Estimated by a model fitted to DFT

We ran estimated r²SCAN+rVV10 on a hexagonal LaCu2(10-11)/TiSi2(001) [Cmcm] junction and found that its interface separation energy is 2.5 J m-2.
When a tetragonal CuGaS2(110)/cubic PbS(110) junction is calculated with estimated r²SCAN+rVV10, the interface separation energy is 0.6 J m-2.
We ran estimated r²SCAN+rVV10 on P21/c TaON(100) on Fm-3m K2SnCl6(100) and found that its interface separation energy is 0.5 J m-2.
We ran estimated r²SCAN+rVV10 on Pm-3m YPd3(111) on Pnnm CuSe2(010) and found that its interface separation energy is 2 J m-2.
When a monoclinic HfTe3(001)/orthorhombic YScO3(001) junction is calculated with estimated r²SCAN+rVV10 (remark: this method failed a lab check: work of separation), the interface separation energy is 0.6 J m-2.
We ran estimated r²SCAN+rVV10 on a cubic YSe(100)/TiSi2(010) [Fddd] junction and found that its interface separation energy is 1.5 J m-2.
When R-3c LaCuO3(11-20) on F-43m CuBr(110) is calculated with estimated r²SCAN+rVV10 (remark: this method failed a lab check: work of separation), the interface separation energy is 0.9 J m-2.
We ran estimated r²SCAN+rVV10 on Pnma Cr3C2(001) on Pm-3m PrMg(100) and found that its interface separation energy is 3.4 J m-2.
We ran estimated r²SCAN+rVV10 on a cubic LaS(100)/orthorhombic SrNbO3(101) junction and found that its interface separation energy is 2.2 J m-2.
We ran estimated r²SCAN+rVV10 on I41/a CaWO4(112) on Fm-3m CaF2(111) and found that its interface separation energy is 0.9 J m-2.
When a cubic ScPt(111)/hexagonal Er(0001) junction is calculated with estimated r²SCAN+rVV10, the interface separation energy is 3.3 J m-2.
We ran estimated r²SCAN+rVV10 on an orthorhombic W2C(010)/orthorhombic Si2N2O(110) junction (remark: this method failed a lab check: work of separation) and found that its interface separation energy is 3.2 J m-2.
We ran estimated r²SCAN+rVV10 on a tetragonal CuMnAs(100)/cubic CoSi2(111) junction and found that its interface separation energy is 3 J m-2.
We ran estimated r²SCAN+rVV10 on a cubic CdS(110)/cubic BeS(110) junction and found that its interface separation energy is 0.4 J m-2.
When a cubic TbMg(110)/tetragonal MnPt(110) junction is calculated with estimated r²SCAN+rVV10, the interface separation energy is 3.2 J m-2.
We ran estimated r²SCAN+rVV10 on a tetragonal Ta5Si3(110)/cubic Sr3SnO(100) junction and found that its interface separation energy is 2 J m-2.